Estimated by a model fitted to DFT

surrogate r2SCAN+rVV10 gives R-3 La4Ti3O12(0001) on P-3m1 Ba5Ta4O15(0001) a work of separation of 1.6 J/m².

surrogate r2SCAN+rVV10 predicts that InP(111)B [F-43m] on top of BaCu2Se2(101) [Pnma] has a work of separation of 1.1 J/m².

surrogate r2SCAN+rVV10 gives Co2MnSi(110) [Fm-3m] on top of NiF2(110) [P42/mnm] (remark: this method failed a lab check: work of separation) a work of separation of 0.8 J/m².

surrogate r2SCAN+rVV10 predicts that RbF(100) [Fm-3m] on top of LaSF(001) [P4/nmm] has a work of separation of 0.3 J/m².

surrogate r2SCAN+rVV10 gives Cu3Au(111) on HfC(001) (rock salt structure) (remark: this method has passed no lab check, and failed one on pairs that react) a work of separation of 2.3 J/m².

surrogate r2SCAN+rVV10 predicts that P63/mmc Pt2B(0001) on Pnma Ca2Ge(100) (remark: this method failed a lab check: work of separation) has a work of separation of 1.8 J/m².

surrogate r2SCAN+rVV10 predicts that Pb(111) in contact with Ni2Si(101) (Co2Si type) (remark: this method has passed no lab check, and failed one on pairs that react) has a work of separation of 1.8 J/m².

surrogate r2SCAN+rVV10 gives Ag(001) in contact with NiSi2(111) (fluorite type) (remark: this method has passed no lab check, and failed one on pairs that react) a work of separation of 2.1 J/m².